Surrogate-model predictions

crystal, space group, system, method, remark, result
β-Si3N4, -, yttrium–carbon defect pair (Y_{Si}–C_{N}), surrogate HSE, -, pairing energy for E_F at midgap (isolated defects minus complex) -1.02 eV
zinc-blende SiC, -, antimony–boron defect pair (Sb_{Si}–B_{C}), estimated HSE, shallow levels aren't counted, charge-state transition level (+1/0) referenced to the VBM 0.21 eV
monoclinic HfO2, -, cobalt–indium defect pair (Co_{i}–In_{Hf}), surrogate HSE, -, pairing energy for In_{Hf}⁻¹ + Co_{i}⁰ ⇌ (In_{Hf}-Co_{i})⁻¹ (isolated defects minus complex) 0.29 eV
zinc-blende SiGe, -, "fluorine–antimony defect pair (F_{i}–Sb_{Ge}), long-range-ordered alloy", ML-HSE, -, pairing energy for Sb_{Ge}⁺¹ + F_{i}⁻¹ ⇌ (Sb_{Ge}-F_{i})⁰ (isolated defects minus complex) 0.45 eV
HfZrO4, Pc, "Cu on Hf's site next to F on O's site, an ordered alloy", estimated HSE, shallow levels aren't counted, charge-state transition level (0/-1) referenced to the VBM 1.52 eV
theta-Al2O3, C2/m, Be on Al's site next to Sr on Al's site, ML-predicted HSE, shallow levels aren't counted, charge-state transition level (+2/+1) referenced to the VBM 0.19 eV
wurtzite AlN, -, magnesium–lutetium defect pair (Mg_{Al}–Lu_{Al}), ML-HSE, shallow levels aren't counted, charge-state transition level (0/-1) referenced to the VBM 0.82 eV
cubic Y2O3, -, indium–gallium defect pair (In_{Y}–Ga_{Y}), ML-estimated HSE, -, pairing energy for Ga_{Y}⁻² + In_{Y}⁻¹ ⇌ (Ga_{Y}-In_{Y})⁻³ (isolated defects minus complex) -0.07 eV
zinc-blende InP, No. 216, zinc–tungsten defect pair (Zn_{In}–W_{In}), ML-predicted HSE, shallow levels aren't counted, charge-state transition level (+2/+1) under the CBM 0.71 eV
zinc-blende AlAs, -, "interstitial nitrogen diffusion, q = -3", ML-estimated HSE, -, migration barrier 1.59 eV
cubic diamond (C), -, lithium–scandium defect pair (Li_{i}–Sc_{C}), ML-HSE, -, pairing energy for neutral pair from neutral constituents (isolated defects minus complex) 5.6 eV
Ag, Fm-3m, "Ba migration by the vacancy mechanism, fcc, on Ag's site, paired with a vacancy of Ag", estimated r²SCAN, -, migration barrier 1.05 eV
hexagonal BN, -, sodium–carbon defect pair (Na_{i}–C_{B}), ML-predicted HSE, -, pairing energy for C_{B}⁰ + Na_{i}⁰ ⇌ (C_{B}-Na_{i})⁰ (isolated defects minus complex) 1.86 eV
InGaZnO4, P2/m, "Be on In's site next to Sn on In's site, an ordered alloy", ML-predicted HSE, -, pairing energy for Be_{In}⁻¹ + Sn_{In}⁺¹ ⇌ (Be_{In}-Sn_{In})⁰ (isolated defects minus complex) 0.38 eV
cubic Sc2O3, Ia-3, P on O's site next to Y on Sc's site, ML-estimated HSE, -, pairing energy for P_{O}⁺⁷ + Y_{Sc}⁰ ⇌ (P_{O}-Y_{Sc})⁺⁷ (isolated defects minus complex) 0.14 eV
3C-GaP, -, carbon–beryllium defect pair (C_{Ga}–Be_{Ga}), ML-predicted HSE, -, pairing energy for neutral pair from neutral constituents (isolated defects minus complex) 1.98 eV
anatase TiO2, I41/amd, P on Ti's site next to Ta on Ti's site, surrogate HSE, -, pairing energy for neutral pair from neutral constituents (isolated defects minus complex) 0.23 eV
zircon-type HfSiO4, -, "interstitial argon diffusion, q = 0", ML-predicted r²SCAN, -, migration barrier 0.17 eV
rutile SnO2, No. 136, sodium–boron defect pair (Na_{Sn}–B_{Sn}), estimated HSE, shallow levels aren't counted, charge-state transition level (-1/-2) referenced to the VBM 1.49 eV
diamond-cubic Ge, -, carbon–hafnium defect pair (C_{i}–Hf_{Ge}), ML-HSE, shallow levels aren't counted, charge-state transition level (0/-1) referenced to the VBM 0.67 eV
wurtzite BeO, No. 186, titanium–hafnium defect pair (Ti_{Be}–Hf_{Be}), estimated HSE, -, pairing energy for neutral pair from neutral constituents (isolated defects minus complex) 1.57 eV
beta-Ga2O3, -, silicon–hafnium defect pair (Si_{O}–Hf_{Ga}), ML-estimated HSE, shallow levels aren't counted, charge-state transition level (+3/+1) under the CBM 2.09 eV
monoclinic ZrO2, -, indium–chlorine defect pair (In_{Zr}–Cl_{O}), estimated HSE, shallow levels aren't counted, charge-state transition level (-1/-2) under the CBM 0.22 eV
c-In2O3, -, tungsten–beryllium defect pair (W_{In}–Be_{In}), surrogate HSE, -, pairing energy for Fermi level at the host's own trapped hole's level (isolated defects minus complex) -0.32 eV
MgO, Fm-3m, Na on Mg's site next to P on Mg's site, ML-predicted HSE, -, pairing energy for Na_{Mg}⁻¹ + P_{Mg}⁻¹ ⇌ (Na_{Mg}-P_{Mg})⁻² (isolated defects minus complex) -0.12 eV
wurtzite GaN, -, chromium–carbon defect pair (Cr_{i}–C_{Ga}), estimated HSE, shallow levels aren't counted, charge-state transition level (+4/+3) referenced to the VBM 0.13 eV
wurtzite ZnO, -, zinc–aluminum defect pair (Zn_{i}–Al_{Zn}), ML-estimated HSE, shallow levels aren't counted, charge-state transition level (+3/+1) under the CBM 0.19 eV
cubic BAs, F-43m, P on B's site next to Ti on B's site, ML-predicted HSE, -, pairing energy for neutral pair from neutral constituents (isolated defects minus complex) 0.36 eV
α-quartz SiO2, No. 154, oxygen–potassium defect pair (O_{i}–K_{i}), surrogate HSE, -, pairing energy for K_{i}⁺¹ + O_{i}⁻¹ ⇌ (K_{i}-O_{i})⁰ (isolated defects minus complex) 1.7 eV
Si2N2O, Cmc21, "C migration by the interstitial mechanism, orthorhombic, charge 0", ML-r²SCAN, -, migration barrier 1.93 eV
gallium arsenide, -, copper replacing gallium next to bromine replacing arsenic, estimated HSE, -, pairing energy for neutral pair from neutral constituents (isolated defects minus complex) 3.13 eV
diamond cubic Si, -, gallium–aluminum defect pair (Ga_{Si}–Al_{Si}), ML-estimated HSE, shallow levels aren't counted, charge-state transition level (0/-1) referenced to the VBM 0.41 eV